Neural-network predictions (not first-principles results)

Mg₃NiP₆SeY in Amm2; ML-DFT-r2SCAN (remark: without LO-TO splitting); highest optical phonon frequency at Γ: 437 1/cm